A fitted model's guesses for possibly hypothetical materials (not simulated directly)

Calculations on hexagonal AlBaO₂ (space group #194) with ML-DFT (r2SCAN) yield a bulk modulus of 93 GPa.